Estimated by a model fitted to DFT

Compound; Theory; Remark; Result
TiW(100) [bcc (100)] on a TaC(100) substrate; estimated r2SCAN+rVV10; -; work of separation per unit area 5.1 J/m^2
Pt(111) in contact with rock salt-type ZrN(110); estimated r2SCAN+rVV10; this method has passed no lab check, and failed one on pairs that react; interface separation energy 4 J/m^2
hexagonal YSi₂(10-11) on a Zr₃Si(110) substrate; estimated r2SCAN+rVV10; -; work of separation per unit area 3.2 J/m^2
NbAu₂(11-20) on a Co₂MnGa(100) substrate; estimated r2SCAN+rVV10; -; work of separation per unit area 4.1 J/m^2
Co₂MnSi(110) on a TiTc(111) substrate; estimated r2SCAN+rVV10; -; work of separation per unit area 4.2 J/m^2
I4/mcm W5Si3(101) on P63/mmc Tc(10-11); estimated r2SCAN+rVV10; -; work of separation per unit area 5.3 J/m^2
TlF(100) on a CaMoO₄(001) substrate; estimated r2SCAN+rVV10; -; work of separation per unit area 0.4 J/m^2
I4/mcm SrS2(112) on I41/amd NbBO4(110); estimated r2SCAN+rVV10; -; work of separation per unit area 0.7 J/m^2
Sr₂NBr(10-14) on an InS(010) substrate; estimated r2SCAN+rVV10; -; work of separation per unit area 1.1 J/m^2
Pm-3m SrMg(111) on P-3m1 Nd2O3(0001); estimated r2SCAN+rVV10; this method failed a lab check: work of separation; work of separation per unit area 1 J/m^2
Ag₃Sn(021) on an AlN(10-10) substrate; estimated r2SCAN+rVV10; this method failed a lab check: work of separation; work of separation per unit area 1.7 J/m^2
CoSi(110) on a SrTiO₃(110) substrate; estimated r2SCAN+rVV10; this method failed a lab check: work of separation; work of separation per unit area 1.3 J/m^2